## Ba₂MnWO₆ (barium manganese tungstate) [Fm3̄m], (111) surface
ML-r2SCAN results
occupied surface-state level above the bulk VBM: 0.194 eV

## B2 Ca1 O6 Sr2 [C2/m]
ML-r2SCAN results
elastic constant C66: 56.3 GPa

## Ag1 O6 Ta1 Te1 [P3̄1c]
ML-r2SCAN results
vibrational free energy at 100 K: 62.7 meV atom⁻¹

## Ag1 As2 O6 Pd1 [C2/c]
ML-r2SCAN results
hole density-of-states effective mass: 7.2 m₀

## Al6 O12 Te1 [R3̄]
ML-r2SCAN results
mass per unit volume: 4.70 g/cc

## Ca1 F1 S2 Sb1 [P4/nmm]
ML-r²SCAN+rVV10 results
lowest principal unscreened plasma frequency: 0.17 eV

## interface between PdCu₃ and SiGe(110)
ML-r²SCAN with HSE06 band edges results
remark: this method failed a lab check
EF − Ev at the interface: 0.34 eV

## Al21 C21 N3 Pb3 Y8 [P6₃/mmc]
ML-r2SCAN results
rms Fermi velocity ⟨v_F²⟩^(1/2): 4.96 ×10⁵ m/s